Approximate values from a learned model for known or invented materials (not simulated directly).

compound; space group; theory; estimated band-gap energy [eV]
TlAsSe2; Cc; ML-evGW0; 1.71
CrSi11O25; P1, no. 1; ML-hybrid DFT (HSE06); 3.83
NiSiS3; P2/c, no. 13; ML-DD-r²SCANH with spin-orbit coupling; 2.59
lutetium beryllium copper oxide Lu4Be3Cu2O10; P-1, no. 2; ML-DD-r²SCANH with spin-orbit coupling; 4.69
radium gadolinium silver sulfide Ra2GdAg5S6; C2/m, no. 12; ML-hybrid DFT (HSE06); 2.27
C12H12CuV2O8; P-1, no. 2; ML-hybrid DFT (HSE06); 3.14
tantalum niobium oxide TaNbO5; C2, no. 5; ML-hybrid DFT (HSE06); 3.85
titanium silver osmium germanide TiAgOsGe; F-43m, no. 216; ML-hybrid DFT (HSE06); 0.00